According to ML-GGA-PBEsol, the (2 1 1) face of MgRuAl<sub>2</sub> (P4/mmm) has an E<sub>vac</sub> − E<sub>F</sub> of 3.9 eV.
According to ML-r²SCAN, Ba4FeGa2Se6F4 (Pnma) has an estimated band-gap energy of 0.9 eV.
At the ML-r2SCAN+rVV10 with HSE06 band edges level, Pt(111) on YTaO4(−111) (M′-fergusonite structure) shows a Schottky barrier height for electrons of 2.7 eV.
At the ML-r2SCAN with HSE06 band edges level, a vanadium substitutional on gallium in GaP (P6<sub>3</sub>mc) (in the growth that favours it most) (remark: further charges may be stable) shows a midgap formation energy of 1.5 eV.
According to ML-r2SCAN+rVV10, Y<sub>6</sub>RhAg<sub>2</sub> (P-62m) has a B<sub>0</sub> of 62 GPa.
At the ML-r2SCAN+U and HSE06 level, Sr3Al2Ge3O12 (Ia-3d) shows a static ε<sub>r</sub> of 9.
At the ML-r²SCAN level, Ca<sub>3</sub>Pd<sub>2</sub>Be (Pnma) shows an estimated band-gap energy of 0.0 eV.
At the ML-r2SCAN+rVV10 level, Fm-3m Au(111) on P42/mnm ZnSb2O6(100) (remark: this method failed a lab check) shows an ideal work of separation of 0.8 J/m².
According to ML-r2SCAN+rVV10 with HSE06 band edges, an Y<sub>2</sub>BiO<sub>2</sub>(101)/AgCoO<sub>2</sub>(0001) Schottky contact (remark: this method failed a lab check) has a Schottky barrier height for electrons of 1.3 eV.
According to ML-r2SCAN+rVV10 with HSE06 band edges, Cr(110) on CdF2(111) (fluorite structure) has a Schottky barrier height for electrons of 0.2 eV.
At the ML-r2SCAN+rVV10 level, the (0 0 1) face of LaAs<sub>5</sub> (P2<sub>1</sub>/m) shows a VBM depth below vacuum of 3.8 eV.
According to ML-r²SCAN, Y<sub>5</sub>P<sub>4</sub>S (I4/m) has an unscreened plasma frequency ω<sub>p</sub> from the r²SCAN functional of 3.7 eV.